Estimates, from a fitted model

For each compound: ML-estimated heat conductivity [W m⁻¹ K⁻¹]; ML-estimated Debye temperature [K]
chromium diarsenide: 6.4 430
BaAl2S4: 1.95 290
Er2Yb2Gd2Si6O21: 3.83 470
Cs2Hg3Si2S8: 0.472 160
RuSbTm: 11.7 270
Fe2SiO5: 7.5 600
Pt0.05Sn0.95O2: 56 540
EuNiS3: 2.27 290